Properties predicted by machine learning (not simulated directly):

At the ML-r²SCAN+rVV10 level, Ba2GeSe4 (Pnma) shows a ΔEf of -1.56 eV atom⁻¹.

According to ML-r²SCAN+rVV10 with HSE06 band edges, Cmcm FeAl6(100) on C2/m SrBi2O4(100) (remark: this method failed a lab check) has an electron injection barrier of 0.43 eV.

According to ML-r2SCAN meta-GGA, Au4Cu2Ge (Cmmm) has a ΔEf of 0.06 eV atom⁻¹.

According to ML-r2SCAN meta-GGA, the a-SiO2/a-HfO2 heterostructure with a ternary oxide interlayer of 50 cation% Be and 50 cation% W (remark: a learned potential made the glass; this method failed a lab check; the HfO2 is largely crystalline) has a threshold voltage shift ΔVth of 0.010 V.

According to ML-r2SCAN meta-GGA, Ti7V4W7C20 (Pmm2) has a shear modulus of 236 GPa.

According to ML-r²SCAN+rVV10, the (001) surface plane of SnAlLa6 (P4/mmm) has a work function Φ of 2.99 eV.

According to ML-r²SCAN+rVV10, cubic Co2FeAl(111)/trigonal La2O2Se(0001), lattice match 2 (remark: this method failed a lab check) has an ideal work of separation of 1.89 J m-2.

According to ML-r²SCAN+rVV10 with HSE06 band edges, an orthorhombic Pt2Ge3(100) contact on cubic LiZnP(110) (remark: this method failed a lab check) has an electron injection barrier of 1.11 eV.